Properties predicted by machine learning for materials that may not exist.

Calculations on an InPSb (Sb fraction 0.25)/In0.0625Al0.9375As0.5625Sb0.4375 heterostructure, strained to GaSb (001) with ML-HSE06+SOC (remark: this method failed a lab check) yield a VBM of InP0.75Sb0.25 relative to In0.0625Al0.9375As0.5625Sb0.4375 of 0.02 eV.
With ML-r2SCAN+U, we obtain for Na2ZnNi3SeO7 (Pbca, #61) a bulk modulus of 123 GPa.